Estimates from a network trained on simulations for real and hypothetical materials (not first-principles results)

Formula; Space group; Case; Functional; Remark; Result
RuGa on ZnO(10-10); -; -; ML-r2SCAN with HSE06 band edges; this method failed a lab check; electron barrier -0.02 eV
OsO2/ZnTe(001) contact; -; -; ML-r2SCAN; -; interface energy -0.60 J/m²
TmZr6Si4; P-6m2, hexagonal; (10-11) face; ML-r2SCAN; -; surface energy 1.89 J/m2
Si2ON2; Ima2, orthorhombic; (001) face, from the bulk band edges; ML-r2SCAN; -; ionization potential 8.23 eV
amorphous P2O5-Ga2O3-ZrO2-In2O3 (30.5 mol% ZrO2, 28 mol% Ga2O3 and 5.9 mol% In2O3, balance P2O5); -; -; ML-r2SCAN+rVV10; a learned potential made the glass; formation energy -2.53 eV/atom
P63mc AlN(11-20) on P4/mbm Hf3Ge2(100); -; -; ML-r2SCAN+rVV10; this method failed a lab check; work of separation 2.39 J/m²
Zn2GeZrN4; P21, monoclinic; (001) face, from the bulk band edges; ML-r2SCAN; -; ionization potential 5.87 eV
Ga2ONCl; C2/m; -; ML-HSE06; -; predicted band gap 3.60 eV
Cs2HgSn; Cmcm; -; ML-r2SCAN, quasi-harmonic to first order; -; mean linear thermal expansion at 300 K by r2SCAN 29.4 10⁻⁶/K
Co; P63/mmc, hexagonal; Hf at infinite dilution; ML-r2SCAN; -; heat of solution from its element -0.10 eV
SrTiO3(100) [Pm-3m]/ZrGe2(010) [Cmcm] interface; -; -; ML-r2SCAN+rVV10; this method failed a lab check; work of separation 2.28 J/m²
interface of In0.6875Al0.3125As0.6875Sb0.3125 with AlP, (001) orientation, at the in-plane lattice constant of GaSb; -; -; ML-HSE06 + SOC; this method failed a lab check; hole barrier from the first layer into the second 0.53 eV